Surrogate-model predictions

compound & space group & system & method & remark & result \\
\hline
monoclinic HfO2 & - & Nb at a site normally held by Hf immediately neighbouring C on the Hf sublattice & estimated HSE06 & shallow levels aren't counted & location of ε(+3/+2) above the valence band edge 0.26 eV \\
3C-SiC & F-43m & S on Si's site next to interstitial vanadium (V, which isn't a vacancy) & ML-HSE06 & shallow levels aren't counted & (0/1+) donor level above the valence band 1.87 eV \\